## Sn2PtSi21O48 (space group C2)
ML-r2SCAN meta-GGA results
B_0: 42.4 GPa